Estimated by a model fitted to DFT

cubic BeSe(110)/orthorhombic RbO(011) by estimated r²SCAN+rVV10 => interface separation energy 0.3 J m-2
L12 NbRh₃(111)/rhombohedral NdAlO₃(10-11) by estimated r²SCAN+rVV10 (remark: this method failed a lab check: work of separation) => interface separation energy 1.6 J m-2